Rough figures, taken from calculations and perturbed at random.

In the approximate r2SCAN description of Br migration by the interstitial mechanism in MgO (Fm-3m, rock-salt, charge -1), the barrier to long-range migration in three dimensions is about 1.23 eV.
We consider the antimony-tin pair (SbSi–SnSi) in diamond cubic elemental silicon (No. 227), for which the approximate r2SCAN lowest calculated energy vs. the NN pair (charge +1, separation 4.52 Å) is 0.0 eV.
The Schottky barrier height for holes for the monoclinic Ni<sub>3</sub>Sn<sub>4</sub>(100)/α-BiNbO<sub>4</sub>(100) contact (remark: this method failed a lab check: a barrier's change between two metals on one substrate), according to approximate r2SCAN+rVV10 with HSE06 band edges, is 2.67 eV.
For Ag<sub>i</sub> migration in bulk 2H-moly disulfide (singly positive), the approximate r2SCAN migration barrier in the (0 0 1) plane is about 0.11 eV.
Estimated diffusional activation energy for the tantalum–vacancy pair moving on the rhodium sublattice in fcc elemental rhodium (approximate r2SCAN): 4.16 eV.
Property: E<sub>b</sub> for Te<sub>As</sub>[+1] + H<sub>i</sub>[+1] → (Te<sub>As</sub>-H<sub>i</sub>)[+2] (positive = bound); system: the tellurium-hydrogen pair (Te<sub>As</sub>–H<sub>i</sub>) in zinc-blende gallium monoarsenide; approximate r2SCAN value: about -0.3 eV.
Question: For the silicon–vacancy pair moving on the gallium sublattice in β-gallium sesquioxide (doubly negative) (remark: r2SCAN's barrier changed by +0.40 eV from the smaller supercell to the larger, so it may not be converged in the cell's size), what is the migration barrier in the (1 0 0) plane in approximate r2SCAN? Answer: about 3.06 eV.
